Learned estimates of DFT results (not simulated directly):

[ML-r2SCAN meta-GGA] CdSnP2 in I-42d, neutral P vacancy, P-rich: E_form = 1.72 eV
[ML-r2SCAN meta-GGA] gallium nickel germanide (GaNi2Ge2) in I4/mmm, neutral missing Ga atom (v_Ga), gallium chemical potential at its upper limit: E_form = 0.73 eV